compound & method & remark & conduction offset (film less substrate) [eV] \\
\hline
Pnma Ca3SiO(100) on F-43m CdTe(110) & ML-r²SCAN+rVV10 with HSE06 band edges & - & 0.62 \\
film of Na2S(110) on Rb2CaH4(001) & ML-r²SCAN+rVV10 with HSE06 band edges & - & -0.58 \\
film of cubic HfO2(111) on PtS2(0001) & ML-r²SCAN+rVV10 with HSE06 band edges & - & 2.59 \\
R-3m RbHoS2(10-14) on Pmn21 Te2SO7(010) & ML-r²SCAN+rVV10 with HSE06 band edges & 4f levels left out & 2.22 \\